Rough figures, taken from calculations and perturbed at random.

Approximate r2SCAN puts the segregation energy from bulk Si for an interfacial Te_Ge or Te_Si defect in the Si₀.₅Ge₀.₅/Si(111) heterostructure (at a coverage of 1.95 × 10¹⁴ atoms cm⁻²) (remark: the alloy is an ordered stand-in) at -0.13 eV.
Here the E_seg (relative to bulk In₀.₅Ga₀.₅P) for the hydrogen interstitial at the interface between In₀.₅Ga₀.₅P and the GaAs(001) substrate (at a coverage of 1.56 × 10¹⁴ atoms cm⁻²) is given by approximate HSE06 as about 0.16 eV.
At the approximate r2SCAN level, the E_seg (relative to bulk AlAs) for Te in place of As at the interface of AlAs on GaAs(001) (0.78×10¹⁴ per cm²) is -0.02 eV.
Next is Te in place of As at the interface of Al0.5Ga0.5As on GaAs(001) (0.78×10¹⁴ per cm²), where approximate r2SCAN puts the E_seg (relative to bulk GaAs) at -0.01 eV.
Entry for an interfacial Al_Ge or Al_Si defect in the Si₀.₇₅Ge₀.₂₅/Si(001) heterostructure (at a coverage of 1.69 × 10¹⁴ atoms cm⁻²) (remark: the alloy is an ordered stand-in): approximate r2SCAN E_seg (relative to bulk Si₀.₇₅Ge₀.₂₅) = 0.04 eV.
With approximate r2SCAN, the E_seg (relative to bulk AlAs) for the copper interstitial at the interface between AlAs and the GaAs(001) substrate (at a coverage of 1.56 × 10¹⁴ atoms cm⁻²) is 0.0 eV.
For the Si₀.₅Ge₀.₅/Ge(001) interface containing F interstitials (at a coverage of 1.55 × 10¹⁴ atoms cm⁻²) (remark: the alloy is an ordered stand-in), approximate HSE06 gives the segregation energy from bulk Ge as -0.28 eV.
In this work, the segregation energy from bulk Ge for Na in an interfacial interstitial site of the Ge-on-Si₀.₂₅Ge₀.₇₅(001) heterostructure (at a coverage of 1.59 × 10¹⁴ atoms cm⁻²) (remark: the alloy is an ordered stand-in) at the approximate HSE06 level is -0.05 eV.
The value we adopt for the approximate HSE06 E_seg (relative to bulk InP) of Te_As or Te_P at the In₀.₅Ga₀.₅As/InP(001) interface (at a coverage of 1.43 × 10¹⁴ atoms cm⁻²) is about -0.07 eV.
The table lists the approximate HSE06 segregation energy from bulk Si for an interfacial Al_Ge or Al_Si defect in the Si₀.₇₅Ge₀.₂₅/Si(001) heterostructure (at a coverage of 1.69 × 10¹⁴ atoms cm⁻²) (remark: the alloy is an ordered stand-in) as -0.17 eV.
The value we adopt for the approximate HSE06 E_seg (relative to bulk InP) of S in place of As or P at the interface of In0.5Al0.5As on InP(001) (1.43×10¹⁴ per cm²) is about -0.01 eV.
Estimated segregation energy from bulk Ge for substitutional P on the Ge site at the GaAs/Ge(001) interface (at a coverage of 1.55 × 10¹⁴ atoms cm⁻²) (approximate r2SCAN): -0.19 eV.
